Learned estimates of DFT results for materials that may not exist.

Compound & Space group & System & Functional & Remark & Result \\
\hline
P-3m1 BaMg2P2(10-11) covered by Im-3m Mo(100), coincidence cell 4 & - & - & ML-r²SCAN+rVV10 with HSE06 band edges & this method failed a lab check & E_c − E_F at the interface 0.1 eV \\
monoclinic Cu5Zn2Al2 & C2/m & (010) surface & ML-r2SCAN & - & specific surface energy 1.3 J/m^2 \\
monoclinic Ag2CaSiS4 & Pc & Ag/Ca site exchange, charge: 0 & ML-r2SCAN & - & energy required to interchange two atoms on nearby lattice sites 0.5 eV \\
monoclinic Al3AsTe3 & Cm & - & ML-r²SCAN+rVV10 & - & electron effective mass 0.3 mₑ \\
BaEu2PdO5 & P4/mbm & - & ML-r2SCAN & - & isotope-pure κ_ph at room temperature, averaged over directions (BTE, r2SCAN) 2.4 W/mK \\
Cu(001) on top of orthorhombic perovskite-type LaScO3(100) & - & - & ML-r²SCAN+rVV10 with HSE06 band edges & - & E_c − E_F at the interface 2.3 eV \\
NaCaBi & P-62m & - & ML-r²SCAN and r²SCAN+rVV10 & - & high-frequency relative permittivity 10 \\
monoclinic CuHgBe2AlTe5 & P21 & - & ML-HSE06 & - & predicted E_gap 2.0 eV \\